| formula | method | remark | predicted optical band gap (Tauc) [eV] |
|---|---|---|---|
| amorphous Zr0.55Si0.37La0.08O0.64N0.88 | ML-r2SCAN with HSE06's shift | a learned potential made the glass; this method failed a lab check | 3.3 |
| amorphous Hf85Lu10Ge5 oxide | ML-r2SCAN with HSE06's shift | a learned potential made the glass; this method failed a lab check | 5.4 |
| amorphous La69Si19Hf7Al5 oxide | ML-r2SCAN with HSE06's shift | a learned potential made the glass; this method failed a lab check | 5.5 |
| amorphous Ti70Hf13Nb9Si8 oxide | ML-r2SCAN with HSE06's shift | a learned potential made the glass; this method failed a lab check | 4.1 |
| amorphous GeO2-ZrO2 (molar ratio 71:29) | ML-r2SCAN with HSE06's shift | a learned potential made the glass; this method failed a lab check | 5.1 |
| amorphous Te86Mo11Zn3 oxide | ML-r2SCAN with HSE06's shift | a learned potential made the glass; this method failed a lab check | 3.5 |
| amorphous Y70Al30 oxynitride with 7% N | ML-r2SCAN with HSE06's shift | a learned potential made the glass; this method failed a lab check | 4.4 |
| amorphous S73Ti27 | ML-r2SCAN with HSE06's shift | a learned potential made the glass; this method failed a lab check | 1.9 |
| amorphous Si0.84B0.16O0.84N0.72 | ML-r2SCAN with HSE06's shift | a learned potential made the glass; this method failed a lab check | 5.1 |
| amorphous TiO2-PbO (molar ratio 87:13) | ML-r2SCAN with HSE06's shift | a learned potential made the glass; this method failed a lab check | 3.8 |
| amorphous SiO2-P2O5-BaO-Al2O3 (molar ratio 75.6:15.1:8.1:1.2) | ML-r2SCAN with HSE06's shift | a learned potential made the glass; this method failed a lab check | 7.3 |
| amorphous Hf0.69Al0.26Sc0.05O0.88N0.64 | ML-r2SCAN with HSE06's shift | a learned potential made the glass; this method failed a lab check | 3.6 |
| amorphous Ge41Hf59 | ML-r2SCAN with HSE06's shift | a learned potential made the glass; this method failed a lab check | 2.7 |
| amorphous S64Ba36 oxide | ML-r2SCAN with HSE06's shift | a learned potential made the glass; this method failed a lab check | 6.5 |
| amorphous Y59Ni41 oxide | ML-r2SCAN with HSE06's shift | a learned potential made the glass; this method failed a lab check | 4.2 |
| amorphous Te61Al25S14 | ML-r2SCAN with HSE06's shift | a learned potential made the glass; this method failed a lab check | 0.8 |
| amorphous Ge56Al44 oxide | ML-r2SCAN with HSE06's shift | a learned potential made the glass; this method failed a lab check | 4.5 |
| amorphous Si0.91Ca0.09O1.08N0.56 | ML-r2SCAN with HSE06's shift | a learned potential made the glass; this method failed a lab check | 5.4 |
| amorphous Al2O3-SiO2-HfO2-ZrO2 (molar ratio 25.8:35.2:32.7:6.3) | ML-r2SCAN with HSE06's shift | a learned potential made the glass; this method failed a lab check | 5.8 |
| amorphous Si47Co37Y16 oxide | ML-r2SCAN with HSE06's shift | a learned potential made the glass; this method failed a lab check | 4.4 |
| amorphous Al2O3-Y2O3-HfO2 (molar ratio 90.3:3.9:5.8) | ML-r2SCAN with HSE06's shift | a learned potential made the glass; this method failed a lab check | 5.8 |
| amorphous La2O3-Nb2O5-MgO (molar ratio 46.3:38.9:14.8) | ML-r2SCAN with HSE06's shift | a learned potential made the glass; this method failed a lab check | 4.7 |
| amorphous SiO2-La2O3-MgO-K2O (molar ratio 77.3:10.8:9.1:2.8) | ML-r2SCAN with HSE06's shift | a learned potential made the glass; this method failed a lab check | 6.6 |
| amorphous HfO2-Ta2O5-SrO-SiO2 (molar ratio 44.2:22.7:23.3:9.8) | ML-r2SCAN with HSE06's shift | a learned potential made the glass; this method failed a lab check | 5.1 |
| amorphous As43S37Ge20 | ML-r2SCAN with HSE06's shift | a learned potential made the glass; this method failed a lab check | 1.3 |
| amorphous Zr66Bi26Al8 oxynitride with 41% N | ML-r2SCAN with HSE06's shift | a learned potential made the glass; this method failed a lab check | 2.8 |
| amorphous Hf24Se8Te68 | ML-r2SCAN with HSE06's shift | a learned potential made the glass; this method failed a lab check | 1.1 |
| amorphous Se45Ge36As19 | ML-r2SCAN with HSE06's shift | a learned potential made the glass; this method failed a lab check | 1.0 |
| amorphous Si54S46 | ML-r2SCAN with HSE06's shift | a learned potential made the glass; this method failed a lab check | 2.1 |
| amorphous Ge51Si49 | ML-r2SCAN with HSE06's shift | a learned potential made the glass; this method failed a lab check | 1.0 |
| amorphous Se70Sn26Si4 oxide | ML-r2SCAN with HSE06's shift | a learned potential made the glass; this method failed a lab check | 4.0 |
| amorphous Si78Zr15Ta7 oxide | ML-r2SCAN with HSE06's shift | a learned potential made the glass; this method failed a lab check | 5.8 |